In₂NaGeSbSe₇ (P2₁/c, No. 14), (101̄) facet, from the bulk band edges / ML-HSE06 / ionization potential (IP) 5.72 eV
interface of SiGe (Ge fraction 0.28125) with Si₀.₆₅₆₂₅Ge₀.₂₈₁₂₅Sn₀.₀₆₂₅, coherently strained to (001)-oriented Si₀.₅Ge₀.₅ / ML-HSE06+SOC (remark: this method failed a lab check) / valence-band edge of Si₀.₇₁₈₇₅Ge₀.₂₈₁₂₅ above that of Si₀.₆₅₆₂₅Ge₀.₂₈₁₂₅Sn₀.₀₆₂₅ -0.12 eV